Surrogate-model predictions

| crystal | space group | system | theory | remark | Ec − ε(0/-) [eV] |
|---|---|---|---|---|---|
| HfO2 | Pca21 | W-on-Hf substitution neighboring a Sc-on-Hf substitution | ML-estimated HSE06 | shallow levels aren't counted | 2.41 |